{"formula": "fcc Cu(110) on trigonal La2O3(01-11)", "xc": "ML-r2SCAN+rVV10", "remark": "this method failed a lab check", "work of separation [J m-2]": 1.19}